# Estimates from a network trained on simulations for materials that may not exist (not simulated directly)

ML-DFT-r2SCAN run on GaTiNi4 (C2/m) finished: ε2 at 2 eV excluding the intraband (Drude) term = 21
ML-r²SCAN+rVV10 run on Sr3RaTe3 (P6_3/m) finished: ⟨ε2^inter⟩ (800–2500 nm) = 3